{"compound": "TiNb5", "space_group": "C2/m", "method": "ML-r²SCAN", "real part of the dielectric function at 633 nm": -5.4}
{"compound": "Au4GaSn5", "space_group": "Immm", "method": "ML-r²SCAN", "spectral width of the indefinite-permittivity range [eV]": 0.000}
{"compound": "Li2Se2O7", "space_group": "P-1", "method": "ML-r²SCAN", "E_b (electron polaron) [meV]": 177}
{"compound": "PrCu2O4", "space_group": "Ccc2", "method": "ML-HSE", "remark": "4f moments left out", "magnetic moment per atom [μ_B/atom]": 0.001}
{"compound": "Zn3Cu3B8", "space_group": "P6222", "method": "ML-r²SCAN", "bulk modulus −V(∂P/∂V) [GPa]": 174}
{"compound": "RbH2VO4", "space_group": "P-1", "method": "ML-r2SCAN with spin–orbit coupling", "electronic band gap at the r2SCAN+SOC level [eV]": 3.96}
{"compound": "MgGeTe2", "space_group": "P3m1", "method": "ML-r2SCAN with spin–orbit coupling", "spin-orbit-induced spin splitting in the valence band [meV]": 89.92}
{"compound": "face-centered cubic Au(111)/cubic CrN(100) interface", "method": "ML-r2SCAN+rVV10 with HSE06 band edges", "remark": "this method failed a lab check", "φ_Bp [eV]": 0.94}
{"compound": "SnPtF6", "space_group": "P-31c", "method": "ML-r2SCAN shifted to the HSE06 gap", "refractive index n_c at 589 nm": 1.71}
{"compound": "Sc4VPd5", "space_group": "P4/mmm", "method": "ML-r²SCAN", "stiffness coefficient c44 [GPa]": 48.6}
{"compound": "Cs7FeCoO8", "space_group": "R3", "method": "ML-r2SCAN+U", "stiffness coefficient c12 [GPa]": 21}
{"compound": "Ti2TaCu3", "space_group": "Cmmm", "method": "ML-r²SCAN", "interband part of Im ε(ω) at a photon energy of 0.5 eV": 73}
{"compound": "K6PbO4", "space_group": "P63mc", "method": "ML-r2SCAN, of the electrons alone, at long wavelengths", "optical index n": 1.83}
{"compound": "BiIr2Co7", "space_group": "Aea2", "method": "ML-r2SCAN+rVV10", "magnetic moment per atom [μ_B/atom]": 1.395}
{"compound": "Mo(110)/In2O3(01−12) (corundum type) interface", "method": "ML-r2SCAN+rVV10", "remark": "this method failed a lab check", "equilibrium contact angle [°]": 99}
{"compound": "Sb4Hf3O12", "space_group": "I-43d", "method": "ML-HSE", "predicted electronic band gap E_g with SOC included [eV]": 4.62}